- Sc2Tc3Ge (P63/mmc), (0001) surface: ML-RPBE H adsorption energy (RPBE) -0.6 eV
- Ta3FeAl2C (Fd-3m), (3 1 1) slab: ML-RPBE O adsorption energy (RPBE) -2.5 eV
- K2GaSnHg2 (C2/m), (0 0 1) slab: an ML model of the study of adsorption in HSE06+D4 (starting from r²SCAN's structures) S adsorption energy (HSE06+D4) -1.1 eV
- Sr3Mg (Fm-3m), (110) surface: ML-r²SCAN adsorption energy E_ads of S at the r2SCAN level -3.4 eV
- Tl2Pd3PtS6 (P-3m1), (10-13) surface: an ML model of the study of adsorption in HSE06 (starting from r²SCAN's structures) HSE06 adsorption energy of CO -0.8 eV
- Y5Sc (P-6m2), (0001) slab: ML-RPBE energy of adsorption of OH (GGA-RPBE) -2.4 eV
- LuPt3Si2 (C2/m), (0 0 1) slab: ML-RPBE N adsorption energy (RPBE) -0.1 eV
- Zr2GeRu3W3 (P4/mmm), (1 1 1) slab: ML-RPBE N adsorption energy (RPBE) -1.8 eV
- ZnRe3N6 (P63/mcm), (10-11) slab: ML-RPBE energy of adsorption of OH (GGA-RPBE) -0.3 eV
- Ni8Pt2Sb (C2/m), (20-1) surface: ML-RPBE H adsorption energy (RPBE) -0.4 eV
- Rh2IrPt (I4/mmm), (1 1 2) slab: ML-r²SCAN CH3 adsorption energy using the regularized-restored SCAN (r²SCAN) functional 0.4 eV
- La2IrGe3 (Fmmm), (1 0 0) slab: ML-RPBE Cl adsorption energy (RPBE) -2.4 eV
- Y2AgIn2 (C2/m), (0 0 1) slab: ML-RPBE energy of adsorption of CH3 (GGA-RPBE) 0.6 eV
- Ba2SnS4 (I4/mmm), (211) surface: an ML model of the study of adsorption in HSE06 (starting from r²SCAN's structures) hydrogen adsorption energy calculated with the HSE06 hybrid functional 0.1 eV
- NbGdO4 (I41/amd), (1 0 1) slab: an ML model of the study of adsorption in HSE06 (starting from r²SCAN's structures) hydrogen adsorption energy calculated with the HSE06 hybrid functional 1.1 eV
- KHg(CN)2I (Cmcm), (1 1 0) slab: an ML model of the study of adsorption in HSE06+D4 (starting from r²SCAN+rVV10's structures) O adsorption energy (HSE06+D4) 2.7 eV
- ScLu2Co9 (R-3m), (0001) slab: ML-r²SCAN adsorption energy E_ads of F at the r2SCAN level -2.2 eV
- Zr2CoSi2Ir (I4/mmm), (0 0 1) slab: an ML model of the study of adsorption in HSE06 (starting from r²SCAN's structures) HSE06 adsorption energy of OH -1.5 eV
- Sc10Al2Tc3Ag5 (C2/m), (1 0 0) slab: ML-RPBE C adsorption energy (RPBE) 1.5 eV
- Cu2Au7 (P-31m), (0001) slab: an ML model of the study of adsorption in HSE06+D4 (starting from r²SCAN's structures) O adsorption energy (HSE06+D4) 2.7 eV
- Ni3GaSi2 (P6/mmm), (0001) surface: an ML model of the study of adsorption in HSE06+D4 (starting from r²SCAN's structures) F adsorption energy (HSE06+D4) -1.1 eV
- CrMoN2 (P21/m), (0 0 1) slab: ML-RPBE H adsorption energy (RPBE) -0.5 eV
- Y4Sn2C3N (Cmmm), (0 1 0) slab: ML-RPBE O adsorption energy (RPBE) -0.4 eV
- Mn5Se4O4 (P-1), (1 0 0) slab: ML-RPBE energy of adsorption of OH (GGA-RPBE) 0.7 eV